# Neural-network predictions for known or invented materials

Cd2Ga3CrO8 (R-3m), neutral vacancy on the Cr sublattice (VCr), Cr-rich; ML-r²SCAN+U; defect formation energy: 8.79 eV
Zr3Cu2N4 (R-3m), neutral vacancy on the Cu sublattice (VCu), Cu-rich; ML-r2SCAN; defect formation energy: -0.16 eV
BaZr4N6 (Cmcm), neutral vacancy on the N sublattice (VN), N-rich; ML-r2SCAN; defect formation energy: 2.28 eV
PbPt3Se4 (Pm), neutral vacancy on the Se sublattice (VSe), Se-rich; ML-r²SCAN+rVV10; defect formation energy: 2.36 eV
NiAmAtO6 (P312), neutral vacancy on the O sublattice (VO), O-rich; ML-r2SCAN; defect formation energy: 1.38 eV
CaLaCuGaO5 (P-1), neutral vacancy on the O sublattice (VO), O-rich; ML-HSE06; defect formation energy: 2.93 eV
CaCo2Ge2 (I4/mmm), neutral vacancy on the Co sublattice (VCo), Co-rich; ML-r2SCAN; defect formation energy: 0.84 eV
TeZr4AgGeBi (Fmmm), neutral Bi vacancy, Bi-rich; ML-PBEsol; defect formation energy: 3.10 eV
Sn2HgGeSe4 (I-42m), neutral vacancy on the Sn sublattice (VSn), Sn-rich; ML-r2SCAN; defect formation energy: 0.15 eV
CaTi2CrC4 (P3m1), neutral vacancy on the Ti sublattice (VTi), Ti-rich; ML-r2SCAN; defect formation energy: 5.05 eV
HgBeSe2 (P-4m2), neutral vacancy on the Se sublattice (VSe), Se-rich; ML-r2SCAN; defect formation energy: 1.54 eV
Mg3TeO6 (P2_1/c), neutral vacancy on the O sublattice (VO), O-rich; ML-r²SCAN+rVV10; defect formation energy: 3.67 eV
BLaO3 (C2/c), neutral vacancy on the O sublattice (VO), O-rich; ML-r2SCAN; defect formation energy: 6.39 eV
LaNi4Rh (Cmmm), neutral vacancy on the Rh sublattice (VRh), Rh-rich; ML-r2SCAN; defect formation energy: 1.59 eV
Ge (Cmcm), neutral Ge vacancy, Ge-rich; ML-r2SCAN; defect formation energy: 2.23 eV
Al2Zn2In2IrRh (Cm), neutral vacancy on the Rh sublattice (VRh), Rh-rich; ML-r2SCAN; defect formation energy: 2.33 eV
TlCdSbS3 (C2/c), neutral vacancy on the S sublattice (VS), S-rich; ML-r²SCAN+rVV10; defect formation energy: 1.88 eV
PdRh2 (Immm), neutral Rh vacancy, Rh-rich; ML-r2SCAN; defect formation energy: 1.41 eV
ScAsSe3 (Pnma), neutral Sc vacancy, Sc-rich; ML-r²SCAN+rVV10; defect formation energy: 6.56 eV
TmAlGe (Cmcm), neutral vacancy on the Al sublattice (VAl), Al-rich; ML-r2SCAN; defect formation energy: 1.22 eV
HfMn2Ga5 (I4/mmm), neutral Hf vacancy, Hf-rich; ML-r2SCAN; defect formation energy: 1.96 eV
ordered ZnSe0.5S0.5 (P3m1), neutral vacancy on the S sublattice (VS), S-rich; ML-r²SCAN+rVV10; defect formation energy: 4.04 eV
trirutile-type MgTa2O6, neutral vacancy on the Mg sublattice (VMg), Mg-rich; ML-r2SCAN; defect formation energy: 9.30 eV
Ba4Co2Te2S9O3 (Cm), neutral vacancy on the O sublattice (VO), O-rich; ML-r2SCAN; defect formation energy: 2.60 eV
Co2W (P2/m), neutral vacancy on the Co sublattice (VCo), Co-rich; ML-r2SCAN; defect formation energy: 1.88 eV
MnMo3B2Se2 (Amm2), neutral vacancy on the Se sublattice (VSe), Se-rich; ML-r2SCAN; defect formation energy: 2.28 eV
SrGe(PO4)2 (C2/m), neutral O vacancy, O-rich; ML-r2SCAN; defect formation energy: 4.30 eV
Hf3Pt4 (R-3), neutral vacancy on the Hf sublattice (VHf), Hf-rich; ML-r2SCAN; defect formation energy: 3.29 eV
Rb7TlPd8S12 (C2/c), neutral vacancy on the S sublattice (VS), S-rich; ML-r²SCAN+rVV10; defect formation energy: 2.10 eV
SrLa7Ge12Au14 (P-43m), neutral vacancy on the La sublattice (VLa), La-rich; ML-r2SCAN; defect formation energy: 4.67 eV
Co2Ni2Cu (I4/mmm), neutral vacancy on the Co sublattice (VCo), Co-rich; ML-r2SCAN; defect formation energy: 1.61 eV
Li4Sb3NbO12 (R3), neutral vacancy on the Sb sublattice (VSb), Sb-rich; ML-r2SCAN; defect formation energy: 10.74 eV